Machine-learning estimates, not calculations

According to ML-r2SCAN+rVV10, a Pt$_3$Sn(111) coating on fluorite-structured ThO$_2$(111) (remark: this method failed a lab check: a work of adhesion's change between two substrates) has a work of separation of 1.02 J m⁻².
According to ML-r2SCAN+rVV10, P-31m BaSb2O6(11-20) on P63/mmc MoTe2(0001) has a work of separation of 0.3 J m⁻².
According to ML-r2SCAN+rVV10, a Pd(100) [Fm-3m]/YSi$_2$(103) [I4$_1$/amd] stack has a work of separation of 4.48 J m⁻².
At the ML-r2SCAN+rVV10 level, an Ir(110) [Fm-3m]/CaAg(001) [Cmcm] stack shows a work of separation of 3.16 J m⁻².
At the ML-r2SCAN+rVV10 level, a W(110) [Im-3m]/OsSb$_2$(010) [Pnnm] stack (remark: this method failed a lab check: work of separation) shows a work of separation of 3.19 J m⁻².
At the ML-r2SCAN+rVV10 level, a Gd$_3$NbO$_7$(010) [Cmcm]/Sc$_4$C$_3$(100) [I-43d] stack shows a work of separation of 2.27 J m⁻².
According to ML-r2SCAN+rVV10, a MnPd(110) [P4/mmm]/WC(10-10) [P-6m2] stack has a work of separation of 3.49 J m⁻².
At the ML-r2SCAN+rVV10 level, P63/mmc Ti3Al(0001) on P2/c Lu2WO6(100) (remark: this method failed a lab check: work of separation) shows a work of separation of 1.84 J m⁻².
According to ML-r2SCAN+rVV10, Pm-3m SrTl(111) on Pm-3m ThRh3(100) has a work of separation of 2.99 J m⁻².
According to ML-r2SCAN+rVV10, Fd-3m LaNi2(100) on I-42m NiSi3P4(100) (remark: this method failed a lab check: work of separation) has a work of separation of 3.32 J m⁻².
According to ML-r2SCAN+rVV10, a TiGa$_3$(112) [I4/mmm]/LaRhO$_3$(110) [Pnma] stack (remark: this method failed a lab check: work of separation) has a work of separation of 2.84 J m⁻².
At the ML-r2SCAN+rVV10 level, an YSi$_2$(103) [I4$_1$/amd]/TlBiS$_2$(10-14) [R-3m] stack (remark: this method failed a lab check: work of separation) shows a work of separation of 0.77 J m⁻².
At the ML-r2SCAN+rVV10 level, a Ga(010) coating on B-type pentoxide-structured Ta$_2$O$_5$(100) (remark: this method failed a lab check: a work of adhesion's change between two substrates) shows a work of separation of 0.67 J m⁻².
According to ML-r2SCAN+rVV10, a PtO$_2$(010) [Pnnm]/MgWO$_4$(010) [P2/c] stack has a work of separation of 0.71 J m⁻².
According to ML-r2SCAN+rVV10, a MoO$_2$(101) [P4$_2$/mnm]/ZnSnF$_6$(01-12) [R-3] stack (remark: this method failed a lab check: work of separation) has a work of separation of 1.16 J m⁻².
According to ML-r2SCAN+rVV10, Pm-3m Ti3AlN(110) on Fd-3m MgAl2O4(100) (remark: this method failed a lab check: work of separation) has a work of separation of 3.32 J m⁻².
According to ML-r2SCAN+rVV10, Na(110) on Pd2Si(0001) (Fe2P structure) (remark: this method has passed no lab check, and failed one on pairs that react) has a work of separation of 1.49 J m⁻².
According to ML-r2SCAN+rVV10, a Ti$_2$C(110) [Fd-3m]/HfB$_2$(10-11) [P6/mmm] stack has a work of separation of 4.28 J m⁻².
According to ML-r2SCAN+rVV10, a ScGe(111) [Cmcm]/IrO$_2$(100) [P4$_2$/mnm] stack has a work of separation of 4.57 J m⁻².
According to ML-r2SCAN+rVV10, an AlGaAs$_2$(001) [P-4m2] [zincblende (100)]/CaZrO$_3$(010) [Pnma] stack has a work of separation of 1.31 J m⁻².
At the ML-r2SCAN+rVV10 level, a Ba$_3$V$_2$O$_8$(01-12) [R-3m]/CuInSe$_2$(110) [I-42d] stack shows a work of separation of 0.78 J m⁻².
At the ML-r2SCAN+rVV10 level, an YAg(111) [Pm-3m]/TiB(001) [Pnma] stack shows a work of separation of 2.9 J m⁻².
According to ML-r2SCAN+rVV10, a Cu$_2$GeTe$_3$(010) [Imm2]/BaPdS$_2$(110) [Cmcm] stack (remark: this method failed a lab check: work of separation) has a work of separation of 0.63 J m⁻².
At the ML-r2SCAN+rVV10 level, Fd-3m Si(110) on P21/m Bi2In4S9(100) shows a work of separation of 0.99 J m⁻².